Task: estimate the ML-r²SCAN+rVV10 with HSE06 band edges result for Co(0001) on CuAlO2(01−12) (delafossite structure).
Answer: electron Schottky barrier 1.79 eV

Q: What does ML-r²SCAN+rVV10 give for HgSi3SbP [Imm2]?
A: The bulk elastic modulus is 61 GPa.